Surrogate-model predictions

We ran estimated HSE06 on sulfur on the oxygen site paired with a chromium interstitial in monoclinic HfO2 (remark: shallow levels aren't counted) and found that its transition level above valence band (+7/+5) is 0.89 eV. We ran estimated HSE06 on the Ca_Zr substitutional defect and the Mo_Zr substitutional defect side by side in m-ZrO2 (remark: shallow levels aren't counted) and found that its thermodynamic charge transition level (+2/0) from the valence band is 0.87 eV. We ran surrogate HSE06 on magnesium on the aluminum site beside a Li_Al substitution in α-Al2O3 (remark: shallow levels aren't counted) and found that its ε(-1/-2) referenced to the valence band edge is 1.71 eV. When a complex of Al at a Si site and substitutional Be on the Si sublattice in low quartz (SiO2) is calculated with ML-estimated HSE06 (remark: shallow levels aren't counted), the transition level above valence band (0/-1) is 1.9 eV. We ran ML-predicted HSE06 on a F_O substitution paired with Zr in place of one La atom in hexagonal La2O3 (P-3m1) (remark: shallow levels aren't counted) and found that its ε(0/-2) referenced to the valence band edge is 5.03 eV. When a vanadium interstitial defect adjacent to a cobalt interstitial defect in 4H-carborundum (P6_3mc, hexagonal) is calculated with ML-estimated HSE06 (remark: shallow levels aren't counted), the E(+3/+2) - E_VBM is 0.62 eV. We ran estimated HSE06 on the Ca_Ge-Ni_i pair in alpha-quartz GeO2 (P3121) (remark: shallow levels aren't counted) and found that its -1/-2 thermodynamic level (from VBM) is 4.56 eV. We ran ML-estimated HSE06 on the Be_i defect immediately neighbouring the F-on-N substitution in wurtzite GaN (remark: shallow levels aren't counted) and found that its +2/0 charge-state transition energy above the VBM is 2.94 eV. When an arsenic atom occupying a nitrogen site paired with cadmium at an aluminum site in wurtzite AlN is calculated with estimated HSE06 (remark: shallow levels aren't counted), the transition level for 0/-1 relative to the VBM is 2.33 eV.